Learned estimates of DFT results for possibly hypothetical materials:

ML-r2SCAN+rVV10 run on SrCoBi2(102) (space group P4/nmm) finished: work function = 3.73 eV